Surrogate-model predictions

Within estimated HSE06, a complex of interstitial lithium and a zinc-on-lanthanum substitution in A-La2O3 (remark: shallow levels aren't counted) is found to have a (+/0) defect level above the top of the valence band of 0.77 eV.